Surrogate-model predictions

With estimated HSE06, we obtain for the tellurium–chromium complex (Te_{Si}–Cr_{i}) in diamond cubic Si a binding energy (positive if they attract) (Te_Si(0) + Cr_i(0) → Te_Si–Cr_i(0)) of 0.75 eV.

With ML-estimated HSE06, we obtain for B on Zr's site next to Y on Zr's site in monoclinic ZrO2 (P21/c) a binding energy (positive if they attract) (between neutral defects) of 1.56 eV.

Calculations on the beryllium–scandium complex (Be_{B}–Sc_{B}) in c-BN with ML-estimated HSE06 yield a binding energy (positive if they attract) (Fermi level at the conduction band's bottom) of -0.11 eV.

Calculations on the yttrium–carbon complex (Y_{Al}–C_{i}) in sapphire (Al2O3) with ML-HSE06 yield a binding energy (positive if they attract) (Y_Al(0) + C_i(-2) → Y_Al–C_i(-2)) of 0.72 eV.

With ML-HSE06, we obtain for the barium–lanthanum complex (Ba_{Hf}–La_{Hf}) in monoclinic HfO2 (P2_1/c) a binding energy (positive if they attract) (Ba_Hf(0) + La_Hf(-1) → Ba_Hf–La_Hf(-1)) of 0.5 eV.

With ML-HSE06, we obtain for the carbon–sodium complex (C_{i}–Na_{i}) in α-GaN a binding energy (positive if they attract) (C_i(-1) + Na_i(+1) → C_i–Na_i(0)) of 1.11 eV.

Calculations on Ca on B's site next to a vacancy of B in cubic BAs (F-43m) with ML-estimated HSE06 yield a binding energy (positive if they attract) (Fermi level at the valence band's top) of 1.84 eV.

Calculations on the chlorine–germanium complex (Cl_{N}–Ge_{Al}) in wurtzite AlN with surrogate HSE06 yield a binding energy (positive if they attract) (Cl_N(+2) + Ge_Al(+1) → Cl_N–Ge_Al(+3)) of -1.44 eV.

With surrogate HSE06, we obtain for Au on C's site next to interstitial N in 3C-SiC (F-43m) a binding energy (positive if they attract) (between neutral defects) of 1.73 eV.

Calculations on the zirconium–hydrogen complex (Zr_{Si}–H_{i}) in β-Si3N4 with ML-HSE06 yield a binding energy (positive if they attract) (Zr_Si(0) + H_i(-1) → Zr_Si–H_i(-1)) of 0.93 eV.

Calculations on the titanium–beryllium complex (Ti_{Ge}–Be_{i}) in diamond-cubic Ge (Fd-3m) with ML-HSE06 yield a binding energy (positive if they attract) (Ti_Ge(0) + Be_i(+2) → Ti_Ge–Be_i(+2)) of 0.29 eV.

Calculations on As on Se's site next to interstitial Cu in 2H-WSe2 (P63/mmc) with ML-predicted HSE06 yield a binding energy (positive if they attract) (between neutral defects) of 1.75 eV.

With ML-HSE06, we obtain for the calcium–zirconium complex (Ca_{In}–Zr_{In}) in bixbyite In2O3 (Ia-3) a binding energy (positive if they attract) (Ca_In(0) + Zr_In(+1) → Ca_In–Zr_In(+1)) of 0.25 eV.

Calculations on the lutetium–strontium complex (Lu_{Si}–Sr_{Si}) in quartz (SiO2) (P3_221) with ML-predicted HSE06 yield a binding energy (positive if they attract) (Lu_Si(-1) + Sr_Si(-1) → Lu_Si–Sr_Si(-2)) of 0.25 eV.

With ML-estimated HSE06, we obtain for the niobium–vacancy complex (Nb_{Si}–Va_{Si}) in sinoite (Si2N2O) a binding energy (positive if they attract) (between neutral defects) of 2.99 eV.

With ML-estimated HSE06, we obtain for O on S's site next to interstitial Ni in 2H-MoS2 (P63/mmc) a binding energy (positive if they attract) (O_S(0) + Ni_i(+1) → O_S–Ni_i(+1)) of 0.14 eV.

Calculations on Sb on La's site next to interstitial Al in rhombohedral LaAlO3 (R-3c) with ML-predicted HSE06 yield a binding energy (positive if they attract) (Sb_La(-2) + Al_i(+1) → Sb_La–Al_i(-1)) of 2.93 eV.

Calculations on the gallium–zirconium complex (Ga_{O}–Zr_{Y}) in C-type Y2O3 with ML-HSE06 yield a binding energy (positive if they attract) (Ga_O(0) + Zr_Y(+1) → Ga_O–Zr_Y(+1)) of 0.71 eV.

With ML-predicted HSE06, we obtain for the indium–manganese complex (In_{Ge}–Mn_{Ge}) in tetragonal GeO2 a binding energy (positive if they attract) (In_Ge(-1) + Mn_Ge(0) → In_Ge–Mn_Ge(-1)) of 0.15 eV.

Calculations on Ag on C's site next to N on C's site in C (Fd-3m) with ML-estimated HSE06 yield a binding energy (positive if they attract) (between neutral defects) of 5.58 eV.

With ML-HSE06, we obtain for Mg on Zn's site next to interstitial Li in InGaZnO4 (P2/m) (an ordered alloy) a binding energy (positive if they attract) (Mg_Zn(0) + Li_i(+1) → Mg_Zn–Li_i(+1)) of -0.03 eV.

Calculations on the scandium–iron complex (Sc_{Ti}–Fe_{i}) in rutile TiO2 with estimated HSE06 yield a binding energy (positive if they attract) (Sc_Ti(-1) + Fe_i(0) → Sc_Ti–Fe_i(-1)) of 0.12 eV.

With estimated HSE06, we obtain for a vacancy of La next to interstitial Be in hexagonal La2O3 (P-3m1) a binding energy (positive if they attract) (v_La(-1) + Be_i(+2) → v_La–Be_i(+1)) of 1.77 eV.

With ML-HSE06, we obtain for the indium–zirconium complex (In_{Sn}–Zr_{Sn}) in cassiterite (SnO2) a binding energy (positive if they attract) (between neutral defects) of 0.36 eV.